Every entry in this file is a machine-learned estimate of what the listed functional would return, not a calculated or measured result. Some random noise has been added.

We consider an extra Nb atom between lattice sites placed at the Rh-on-SiGe(001) interface (remark: an idealized interface), for which the ML-predicted r2SCAN best-site segregation energy (interface minus semiconductor interior) is about -3.3 eV.
With ML-predicted HSE06, the pair binding energy (neutral charge states, negative if unbound) for the nearest-neighbour pair of interstitial H and Cl substituting for As in GaAs is 1.33 eV.
Note that the ML-predicted r2SCAN segregation energy per atom (most stable interface position minus a position inside the semiconductor) for Ta at an interstitial site at an interface site in the Lu3Si5/Ge(001) stack (remark: an idealized interface) is about -3.6 eV.
In ML-predicted r2SCAN, the segregation energy (minimum dopant energy over interface sites minus its energy within the semiconductor) associated with the Pt/Ge(001) interface with C on a host lattice site (remark: an idealized interface) is -1.12 eV.
ML-predicted r2SCAN puts the segregation energy per dopant atom for Zn occupying one Si site at the Sc3RuC4/Si(110) interface (remark: an idealized interface) at about -1.3 eV.
Property: binding energy (neutral pair relative to its separate neutral parts, positive if bound); system: La on a host lattice site in the first coordination shell of an extra Ni atom between lattice sites in germanium; ML-predicted HSE06 value: 1.8 eV.
The ML-predicted HSE06 result for the interstitial trapping energy (energy before capture minus energy after, neutral charge states throughout) of the As3V complex in Si after capturing B at an interstitial site is about 5.05 eV.
System: the N interstitial in the interfacial region of Yb/Si(110) (remark: an idealized interface); functional: ML-predicted r2SCAN; best-site segregation energy: -2.7 eV.
For the interfacial segregation energy (energy at the preferred interface site, taking the semiconductor interior as zero) for substitutional B where Cd meets Si(001) (remark: an idealized interface), the ML-predicted r2SCAN value is -0.3 eV.
ML-predicted HSE06 puts the pairing energy (isolated neutral defects minus neutral pair, positive if bound) for a single F interstitial as a nearest neighbour of a single Te atom replacing Se in bulk 2H-WSe2 at 0.5 eV.
Note on SiGe (F-43m) containing interstitial Al and Li at an interstitial site as nearest neighbours: neutral-pair binding energy (positive when the pair is more stable than its separate neutral parts) with ML-predicted HSE06 is 0.91 eV.
The segregation energy obtained with ML-predicted r2SCAN for Er5Si3 (Mn5Si3 type) on Si(111) with Mg on the Si sublattice at the interface (remark: an idealized interface) is about -3.0 eV.
Next is TiAl-ended antiperovskite-type Ti3AlC(001) covered first with C at 0.57 monolayer coverage and then with K(110) (remark: not checked against measurements), where ML-predicted r2SCAN puts the relaxed interfacial work of separation at 0.55 J/m².
The entry for the Bi-on-Si substitution in the first coordination shell of Mn occupying one Si site in SiC (F-43m) records the ML-predicted HSE06 pair binding energy (neutral charge states, negative if unbound) as about 2.3 eV.
For Sn on the Si sublattice at the buried interface of amorphous In0.8Nb0.2O1.7-covered Si(001) (remark: an idealized interface; a learned potential made the glass), the segregation energy (dopant energy at the best interface site minus that inside the semiconductor) at the ML-predicted r2SCAN level of theory is about -0.1 eV.
